## P63mc GaN (11-20) on I41/a CaZnF4 (001)
ML-r2SCAN+rVV10 with HSE06 band edges results
band offset VBM(GaN) − VBM(CaZnF4): 3.43 eV

## SnAsO3F [P21/c], N on O's site
ML-r2SCAN+rVV10 with HSE06 band edges results
remark: further charges may be stable
transition level ε(0/1−) measured from the VBM: 1.12 eV

## PbZr0.25Ge0.75O3/CaTiO3 heterojunction, (001) orientation, at the in-plane lattice constant of SrTi0.5Ge0.5O3
an ML model of a dielectric-dependent hybrid with spin–orbit coupling results
remark: this method failed a lab check
band offset VBM(PbZr0.25Ge0.75O3) − VBM(CaTiO3): 0.78 eV

## amorphous Ge-doped Al2O3 (18 cation % Ge)
ML-r2SCAN results
remark: a learned potential made the glass
total dielectric constant (electronic + ionic): 8.9

## Ra3SnSb2Te9 [C2/m, no. 12]
ML-r2SCAN+U results
bulk modulus B: 30.7 GPa

## CdMn2I6 [P-31m, no. 162]
ML-r2SCAN+U+rVV10 results
enthalpy of formation: -0.81 eV per atom

## Ca2MnPt4Si3 [P-4m2, no. 115]
ML-r2SCAN results
free-carrier plasma frequency: 3.07 eV

## InP/In0.3125Ga0.6875P0.9375Sb0.0625 heterojunction, (110) orientation, at the in-plane lattice constant of Ge
ML-HSE06 with spin–orbit coupling results
remark: this method failed a lab check
band offset VBM(InP) − VBM(In0.3125Ga0.6875P0.9375Sb0.0625): 0.04 eV